# A fitted model's guesses for real and hypothetical materials (not first-principles results)

[ML-HSE06, on the structure from r2SCAN+rVV10] monoclinic O4SeTe (Cc): ion-clamped dielectric constant from the HSE06 hybrid functional = 4.23
[ML-r²SCAN] triclinic Cl4KMoO (P1): clamped-ion permittivity ε_∞ computed with the r2SCAN functional = 3.18
[ML-HSE06] monoclinic Ga6Sb7Se8Te (Pc): high-frequency dielectric constant = 8.7
[ML-HSE06] monoclinic FLiNaNiO4P (P2_1/c): high-frequency dielectric constant = 2.58
[ML-r²SCAN] monoclinic Ge3O20S4Ti (C2): clamped-ion permittivity ε_∞ computed with the r2SCAN functional = 2.99
[ML-HSE06] Sr2Ba(BO3)2 (C2/m): high-frequency dielectric constant = 2.89
[ML-r²SCAN] Cs5SiBiAs2 (Pnma): high-frequency dielectric constant = 5.97
[ML-HSE06, on the structure from r2SCAN] Sc3O4I (P63cm): ion-clamped dielectric constant from the HSE06 hybrid functional = 4.54